ML-r2SCAN+rVV10 predicts that Ca₂RhAl (R3m) has an elastic constant C12 of 40 GPa.
ML-r2SCAN gives Sr₂Zn₃Be₅ (Ibam) an elastic constant C12 of 31 GPa.
ML-r2SCAN gives Y2Mn5Si8S14 (Fmmm) an elastic constant C12 of 36 GPa.
ML-r2SCAN predicts that Ta₇NbB₅ (Pmc2₁) has an elastic constant C12 of 152 GPa.
ML-r2SCAN+rVV10 gives Sr₂CuNP (Pmmn) an elastic constant C12 of 38 GPa.
ML-r2SCAN+rVV10 predicts that Sc₃P₂Se (Immm) has an elastic constant C12 of 35 GPa.
ML-r2SCAN+U and HSE06 predicts that FeGa₂(VO₄)₃ (C2) has an elastic constant C12 of 15 GPa.
ML-r2SCAN gives Sr₁₄Ti₄In₂₁Ir₃ (P6₃/mmc) an elastic constant C12 of 28 GPa.